Rough figures, taken from calculations and perturbed at random.

Approximate r²SCAN with HSE06 band edges predicts the p-type Schottky barrier for CrSi deposited on O-terminated diamond(110) (remark: this method failed its lab check) to be 1.8 eV.
The approximate r²SCAN with hybrid band edges data give the valence band discontinuity (barrier for holes) for amorphous Ti0.7Ta0.3O2.15 on GaN (remark: a learned potential made the glass) as 1.0 eV.
Density functional theory with approximate r²SCAN with HSE06 band edges puts the p-type Schottky barrier for ScRu deposited on CdSe(10-10) (remark: this method failed its lab check) at about 2.2 eV.
For Pt2Ge(10-10) [P-62m]/TeO2(101) [P41212] (remark: this method failed a lab check: a barrier's change between two metals on one substrate), the p-type Schottky barrier expected from approximate r²SCAN+rVV10 with HSE06 band edges is about 1.97 eV.
In approximate r²SCAN with HSE06 band edges, the p-type Schottky barrier associated with LaPt5 deposited on AlAs(110) (remark: this method failed its lab check) is about 1.13 eV.
The p-type Schottky barrier that approximate r²SCAN with HSE06 band edges assigns to Lu5Si3 deposited on Si(001), with interfacial Li (remark: this method failed its lab check) is about 0.6 eV.
The approximate r²SCAN with HSE06 band edges number for the p-type Schottky barrier of VB deposited on ZnO(000-1) (remark: this method failed its lab check) is 2.49 eV.
